# Machine-learning estimates for possibly hypothetical materials (not first-principles results)

amorphous tantalum scandium aluminum oxide (Sc/(Ta+Sc+Al) = 0.3, Al/(Ta+Sc+Al) = 0.27) by ML-r²SCAN+rVV10 (remark: a learned potential made the glass) => tensile modulus 118 GPa
amorphous silicon calcium phosphorus oxide (Si0.76Ca0.14P0.1O1.91) by ML-r²SCAN+rVV10 (remark: a learned potential made the glass) => tensile modulus 62 GPa